Crystal  Space group  Case  Functional  Remark  Result
amorphous Si69Zn24Ti7 oxide  -  -  ML-r2SCAN+rVV10  a learned potential made the glass  elastic modulus 64 GPa
TiO2(100) (P42/mnm) covered by orthorhombic ZrGe2(010)  -  -  ML-r2SCAN+rVV10 with HSE06 band edges  this method failed a lab check  electron injection barrier 0.44 eV
GaAs0.875P0.125/Al0.25Ga0.75P on GaAs0.875Sb0.125(001)  -  -  ML-HSE06 with spin–orbit coupling  this method failed a lab check  valence band discontinuity ΔE_v (positive if higher in GaAs0.875P0.125) 0.37 eV
Sr2RhO5  Pnma  -  ML-r²SCAN  -  K_0 100 GPa
Ti  P63/mmc, No. 194  Ca at infinite dilution  ML-r²SCAN  -  enthalpy of solution from the pure element 2.17 eV
CaMo4Ir2Rh2Au(103) slab  I4/mmm, No. 139  -  ML-r2SCAN+rVV10  -  work function Φ 4.14 eV
H30C20N2O13  P-1, No. 2  temperature: 300  ML-r²SCAN  -  mean κ_lat at room temperature with no phonon–isotope scattering (r2SCAN phonon BTE) 1.30 W m-1 K-1
monolayer MoSSe (Se side down) on ZrSiS  -  -  ML-r2SCAN+rVV10 with HSE06 band edges  this method failed a lab check  electron injection barrier 1.25 eV
In0.625Al0.375As0.9375Sb0.0625–GaSb heterointerface, strained to InAs0.9375Sb0.0625 (110)  -  -  ML-HSE06 with spin–orbit coupling  this method failed a lab check  conduction band discontinuity ΔE_c (positive if higher in GaSb) 0.63 eV
SrCoCuO3  C2/m, No. 12  -  ML-r²SCAN  -  K_0 109 GPa
trigonal Mg3Nb6O11(11-20)/cubic ThO2(110) interface, coincidence cell 2  -  -  ML-r2SCAN+rVV10 with HSE06 band edges  -  valence band discontinuity ΔE_v (positive if higher in Mg3Nb6O11) 3.55 eV
YIn3Ni2  Pmc21  -  ML-r²SCAN  -  estimated bandgap energy 0.00 eV
VAu2Bi  Pm, No. 6  -  ML-r2SCAN+rVV10  -  formation energy per atom -0.06 eV atom⁻¹
In0.5Al0.5As/Al0.4375Ga0.5625P0.1875Sb0.8125 on AlAs(001)  -  -  ML-HSE06 with spin–orbit coupling  this method failed a lab check  conduction band discontinuity ΔE_c (positive if higher in Al0.4375Ga0.5625P0.1875Sb0.8125) 0.04 eV
HgCd2Se3  Cc, No. 9  -  ML-r²SCAN  -  static ε_r 14.2
ordered Cs0.5Rb0.5NaPbI6  P-1, No. 2  -  ML-r2SCAN+rVV10  -  effective mass of holes 1.70 m_e